Machine-learning estimates, not calculations

{"formula": "alpha-Al2O3", "case": "pair made of a Ga-on-Al substitution and a Se-on-O substitution", "xc": "ML-predicted HSE06", "binding energy (positive if they attract) (between neutral defects) [eV]": 0.27}
{"formula": "InGaZnO4", "sg": "P2/m", "case": "I on O's site next to N on O's site, an ordered alloy", "xc": "ML-HSE06", "binding energy (positive if they attract) (Fermi level at mid-gap) [eV]": 0.16}